Predictions of a model fitted to DFT for materials that may not exist

formula  space group  method  ρλ product along the best axis [×10⁻¹⁶ Ω m²]
Y2Mo2Si2C  C2/m  ML-DFT (r2SCAN)  31.3
orthorhombic Rb2Ga7Sn21Pd8Pt  Ima2, No. 46  ML-DFT (r2SCAN)  21.6
La2Ni4BiSbAs2  P1  ML-DFT (r2SCAN)  17.1
Mg3Pd  P2/m  ML-DFT (r2SCAN)  10.6